Rough figures, taken from calculations and perturbed at random

At the approximate HSE06 level, the O_C substitutional defect and a single Be atom replacing Si on neighbouring sites in 4H-SiC [P63mc] shows a reaction energy gain for Be_Si(-2) + O_C(+2) → Be_Si–O_C(0) of 2.99 eV.

At the approximate HSE06 level, substitutional arsenic on the nitrogen sublattice paired with a carbon atom occupying a gallium site in wurtzite GaN (remark: As_N–C_Ga can rearrange into a lower defect) shows an energy released by the reaction As_N(+1) + C_Ga(+2) → As_N–C_Ga(+3) of 1.84 eV.

According to approximate HSE06, a F atom occupying an O site next to F on the O site in bixbyite In2O3 [Ia-3] has a charge-conserving binding energy for F_O(+1) + F_O(+1) → F_O–F_O(+2) of -0.04 eV.

According to approximate HSE06, a complex of La substituting for Zr and Y substituting for Zr in m-ZrO2 has a complex binding energy, La_Zr(0) + Y_Zr(0) → La_Zr–Y_Zr(0) of 0.95 eV.